Surrogate-model predictions

Task: estimate the ML-r2SCAN+rVV10 result for face-centered cubic Pt(100) covered by hexagonal MoC(112̄0).
Answer: interfacial work of separation 5.3 J/m²

Q: What does ML-r2SCAN+rVV10 give for tetragonal VNi₃(112) covered by hexagonal Mo₂GaC(0001)?
A: The interfacial work of separation is 5.54 J/m².

Task: estimate the ML-r2SCAN+rVV10 result for hexagonal SrAgP(0001) covered by tetragonal MoSi₂(001) (remark: this method failed a lab check: work of separation).
Answer: interfacial work of separation 1.56 J/m²

Q: What does ML-r2SCAN+rVV10 give for post-perovskite CaPtO₃(001) covered by orthorhombic ScGe(010) (remark: this method failed a lab check: work of separation)?
A: The interfacial work of separation is 3.2 J/m².

Task: estimate the ML-r2SCAN+rVV10 result for cubic Na₂Se(111) covered by rhombohedral KNdS₂(0001).
Answer: interfacial work of separation 0.45 J/m²

Q: What does ML-r2SCAN+rVV10 give for rutile-type RuO₂(101) covered by hexagonal La₁₀Si₈O₃(101̄0)?
A: The interfacial work of separation is 3.15 J/m².

Q: What does ML-r2SCAN+rVV10 give for the Sb(0001)–rock salt-structured HfC(001) interface (remark: this method has passed no lab check, and failed one on pairs that react)?
A: The interfacial work of separation is 0.79 J/m².

Task: estimate the ML-r2SCAN+rVV10 result for the Ir(001)–rock salt-structured NbN(110) interface (remark: this method has passed no lab check, and failed one on pairs that react).
Answer: interfacial work of separation 4.48 J/m²

Task: estimate the ML-r2SCAN+rVV10 result for orthorhombic perovskite NaMgF₃(101) covered by kesterite-type Cu₂ZnSnS₄(001).
Answer: interfacial work of separation 0.76 J/m²

Q: What does ML-r2SCAN+rVV10 give for P42/mnm RuO2(110) on C2/c Lu2SiO5(10-1) (remark: this method failed a lab check: work of separation)?
A: The interfacial work of separation is 1.32 J/m².

Task: estimate the ML-r2SCAN+rVV10 result for tetragonal CaMoO₄(001) covered by rhombohedral CdCN₂(011̄2).
Answer: interfacial work of separation 0.57 J/m²

Q: What does ML-r2SCAN+rVV10 give for cubic PbSe(100) covered by cubic V₃Sb(100) (remark: this method failed a lab check: work of separation)?
A: The interfacial work of separation is 1.77 J/m².

Task: estimate the ML-r2SCAN+rVV10 result for hexagonal BN(0001) covered by orthorhombic TlAgTe(001).
Answer: interfacial work of separation 0.25 J/m²

Task: estimate the ML-r2SCAN+rVV10 result for rhombohedral NaHF₂(011̄2) covered by body-centered cubic W(100) (remark: this method failed a lab check: work of separation).
Answer: interfacial work of separation 0.79 J/m²

Q: What does ML-r2SCAN+rVV10 give for chalcopyrite CuAlTe₂(110) covered by skutterudite IrAs₃(110)?
A: The interfacial work of separation is 1.4 J/m².

Q: What does ML-r2SCAN+rVV10 give for Fd-3m ZrMo2(110) on P63/mmc Ti2InN(0001)?
A: The interfacial work of separation is 4.22 J/m².

Q: What does ML-r2SCAN+rVV10 give for P63/mmc AuSn(10-11) on Fm-3m CaSe(100) (remark: this method failed a lab check: work of separation)?
A: The interfacial work of separation is 0.73 J/m².

Q: What does ML-r2SCAN+rVV10 give for hexagonal YSF(101̄0) covered by cubic Ir(111) (remark: this method failed a lab check: work of separation)?
A: The interfacial work of separation is 1.39 J/m².

Task: estimate the ML-r2SCAN+rVV10 result for Pm-3m VTc(110) on Fm-3m Fe3Al(100).
Answer: interfacial work of separation 4.57 J/m²

Task: estimate the ML-r2SCAN+rVV10 result for cubic Yb(100) covered by tetragonal W₂B(101).
Answer: interfacial work of separation 2.88 J/m²

Task: estimate the ML-r2SCAN+rVV10 result for WC-type ZrTe(112̄0) covered by orthorhombic CuSe₂(010).
Answer: interfacial work of separation 1.7 J/m²

Task: estimate the ML-r2SCAN+rVV10 result for Pm-3m PrHg(100) on Pm-3m ScAl3(100).
Answer: interfacial work of separation 2.14 J/m²

Task: estimate the ML-r2SCAN+rVV10 result for hexagonal MoSe₂(0001) covered by layered hexagonal MgMoN₂(0001).
Answer: interfacial work of separation 1.12 J/m²

Q: What does ML-r2SCAN+rVV10 give for the Sr(111)–TiSi-terminated Mn5Si3-structured Ti₅Si₃(101̄1) interface (remark: this method has passed no lab check, and failed one on pairs that react)?
A: The interfacial work of separation is 1.76 J/m².

Q: What does ML-r2SCAN+rVV10 give for hexagonal K₃Bi(0001) covered by bct In(110) (remark: this method failed a lab check: work of separation)?
A: The interfacial work of separation is 0.76 J/m².

Task: estimate the ML-r2SCAN+rVV10 result for L12 PaIr₃(110) covered by inverse perovskite Ti₃AlN(110).
Answer: interfacial work of separation 7 J/m²

Q: What does ML-r2SCAN+rVV10 give for tetragonal LaCuOS(102) covered by orthorhombic LaScO₃(001)?
A: The interfacial work of separation is 1.02 J/m².

Q: What does ML-r2SCAN+rVV10 give for MAX-phase Ti₂GaN(101̄0) covered by monoclinic Pt₅Se₄(001)?
A: The interfacial work of separation is 1.62 J/m².

Q: What does ML-r2SCAN+rVV10 give for Nb(110) on MoN-ended MoN(11−20) (δ-MoN structure) (remark: this method has passed no lab check, and failed one on pairs that react)?
A: The interfacial work of separation is 4.54 J/m².

Q: What does ML-r2SCAN+rVV10 give for Im-3m Mo(110) on P21/m HfSe3(001) (remark: this method failed a lab check: work of separation)?
A: The interfacial work of separation is 2.13 J/m².

Q: What does ML-r2SCAN+rVV10 give for tetragonal AgGaSe₂(101) covered by hexagonal Nb₄AlC₃(0001) (remark: this method failed a lab check: work of separation)?
A: The interfacial work of separation is 2.51 J/m².

Q: What does ML-r2SCAN+rVV10 give for P-62m Pt2Ge(10-11) on Im-3m V(100)?
A: The interfacial work of separation is 4.84 J/m².